Estimated by a model fitted to DFT

According to ML-estimated r2SCAN+rVV10, P6/mmm BaAg5(0001) on Pnma Fe3C(010) has a work of separation W_sep of 2.49 J/m².
At the ML-estimated r2SCAN+rVV10 level, P6222 NbGe2(0001) on P-3m1 PtSe2(0001) shows a work of separation W_sep of 1.03 J/m².
At the ML-estimated r2SCAN+rVV10 level, hexagonal TiB2 (10-12) on a tetragonal Ta2Si (101) substrate shows a work of separation W_sep of 4.24 J/m².
At the ML-estimated r2SCAN+rVV10 level, trigonal CaCd2P2 (0001) on a rhombohedral SbI3 (0001) substrate shows a work of separation W_sep of 0.44 J/m².